Surrogate-model predictions

| compound | system | method | migration barrier [eV] |
|---|---|---|---|
| 3C-silicon carbide | vacancy-assisted diffusion of substitutional molybdenum on carbon sites, q = +3 | ML-r²SCAN | 5.66 |